crystal; space group; system; theory; remark; result
FeCoSi; P-62m, no. 189; -; ML-DFT (PBEsol); -; electron-phonon resistivity at 300 K 58 μΩ cm
InTe; R3m; As on Te's site; ML-DD-RSH-CAM; further charges may be stable; charge-state transition level (0/-) referenced to the VBM 0.00 eV
Ti5VRh4; P4/mmm, no. 123; -; ML-r2SCAN meta-GGA; -; modulus of rigidity (G) 53 GPa
vanadia (V2O5); Pnma, no. 62; -; ML-r2SCAN and r2SCAN+rVV10; -; static relative permittivity 15.1
Zr2AgSb2Rh2Au12; P4/mmm, no. 123; -; ML-r2SCAN meta-GGA; -; bare plasma frequency ωpl 3.93 eV
amorphous boron barium yttrium oxynitride (B0.84Ba0.12Y0.04O0.535N0.603); -; -; ML-r2SCAN+rVV10; a learned potential made the glass; energy of formation ΔEf -1.79 eV per atom
alpha-lithium orthoborate; -; Co replacing Li (CoLi); ML-r2SCAN with HSE06 band edges; further charges may be stable; charge-state transition level (0/-) referenced to the VBM 5.76 eV
Pd4Ni; I4/m, no. 87; (001)-oriented surface; ML-r2SCAN meta-GGA; -; workfunction 4.81 eV
defect chalcopyrite zinc indium telluride; -; -; ML-r2SCAN and r2SCAN+rVV10; -; ε_inf 8.7
Sc4InZn5; P4/mmm, no. 123; -; ML-r2SCAN meta-GGA; -; modulus of rigidity (G) 46.1 GPa
amorphous B58Co26Hf16 oxynitride with 39% N; -; -; ML-r2SCAN+rVV10; a learned potential made the glass; mass density (ρ) 4.53 g/cm^3
1L MoTe2 in contact with Zr(10-10); -; -; ML-r2SCAN+rVV10; -; unrelaxed work of separation W_sep 1.80 J/m²